compound	space group	system	theory	remark	(0/1-) acceptor level above the valence band [eV]
yttrium hafnium oxide (Y2HfO5)	No. 5	Al_Hf	ML-r2SCAN with HSE06 band edges	further charges may be stable	1.33
potassium aluminum arsenide (K3AlAs2)	No. 2	Hf_Al	ML-r2SCAN+rVV10 with HSE06 band edges	further charges may be stable	1.30